Learned estimates of DFT results for possibly hypothetical materials (not first-principles results).

the (100) monoclinic Fr3TiS3O9F7 surface (P2_1/c) was studied in ML-r2SCAN, where its surface energy equals 0.12 J/m².

the (100) orthorhombic Y6Rh3Au surface (Amm2) was studied in ML-r2SCAN, where its surface energy equals 1.01 J/m².

Within ML-r2SCAN, the (100) surface of Zr4GeN (P-4m2) is found to have a surface energy of 1.84 J/m².

Within ML-r2SCAN, the (0001) trigonal Hf3Nb4Mo2C8 surface (P-31m) is found to have a surface energy of 2.28 J/m².

Within ML-r²SCAN+rVV10, the (11-21) hexagonal CaPt5 surface (P6/mmm) is found to have a surface energy of 1.91 J/m².

Within ML-r2SCAN, the (111) surface of MnRh4CuGa2 (P4/mmm) is found to have a surface energy of 2.22 J/m².

The (11-20) surface of Ho3Sc9PtAu3N4 (P3m1) was studied in ML-r2SCAN, where its surface energy equals 1.45 J/m².

Within ML-r²SCAN+rVV10, the (001) tetragonal Pd3Pb3As4 surface (I4/m) is found to have a surface energy of 0.70 J/m².